Learned estimates of DFT results (not simulated directly).

## Ag (111) deposited on β-YF3-type YF3 (111)
ML-r²SCAN+rVV10 with HSE06 band edges results
electron barrier: 4.3 eV